Surrogate-model predictions

Calculations on the nickel–tungsten complex (Ni_i–W_Hf) in monoclinic HfO2 with surrogate hybrid DFT (HSE06) (remark: shallow levels aren't counted) yield a trap depth E_c − E_t (2−/−) of 0.52 eV.

Calculations on the chlorine–nitrogen complex (Cl_i–N_Al) in AlN with ML-predicted hybrid DFT (HSE06) yield a complex binding energy for neutral defects (positive = bound) of 3.38 eV.

Calculations on the chlorine–phosphorus complex (Cl_i–P_Al) in alpha-Al2O3 with estimated hybrid DFT (HSE06) (remark: shallow levels aren't counted) yield a trap level E_t − E_v (−/+) of 5.09 eV.

With ML-estimated hybrid DFT (HSE06), we obtain for Ge on Si's site next to Se on Si's site in 4H-SiC (space group P63mc) (remark: shallow levels aren't counted) a trap level E_t − E_v (0/+) of 2.18 eV.

With ML-hybrid DFT (HSE06), we obtain for the manganese–aluminum complex (Mn_i–Al_Si) in Si (remark: shallow levels aren't counted) a trap level E_t − E_v (0/+) of 0.88 eV.

With ML-hybrid DFT (HSE06), we obtain for the chlorine–arsenic complex (Cl_N–As_N) in GaN (remark: shallow levels aren't counted) a trap depth E_c − E_t (0/2+) of 0.21 eV.

Calculations on the vacancy–antimony complex (V_Ga–Sb_Ga) in monoclinic Ga2O3 with ML-estimated hybrid DFT (HSE06) yield a complex binding energy for (Sb_Ga–V_Ga)• from Sb_Ga•• + V_Ga′ (positive = bound) of 1.44 eV.

Calculations on interstitial carbon diffusion in SiO2 (space group P3_221, no. 154) (α-quartz, doubly negative) with surrogate hybrid DFT (HSE06) yield a migration barrier of 2.08 eV.

With ML-predicted hybrid DFT (HSE06), we obtain for the vacancy–niobium complex (V_B–Nb_B) in h-BN (space group P6_3/mmc, no. 194) (remark: shallow levels aren't counted) a trap level E_t − E_v (+/2+) of 0.08 eV.

With estimated DFT (r2SCAN), we obtain for V_O-mediated C_O diffusion in ZrO2 (space group P2_1/c, no. 14) (monoclinic, doubly positive) a migration barrier of 2.23 eV.

Calculations on the molybdenum–boron complex (Mo_Ge–B_Ge) in argutite (GeO2) with estimated hybrid DFT (HSE06) yield a complex binding energy for (B_Ge–Mo_Ge)′ from B_Ge′ + Mo_Ge× (positive = bound) of 0.41 eV.

Calculations on the molybdenum–gallium complex (Mo_Ti–Ga_Ti) in rutile TiO2 with ML-hybrid DFT (HSE06) (remark: shallow levels aren't counted) yield a trap level E_t − E_v (−/0) of 2.96 eV.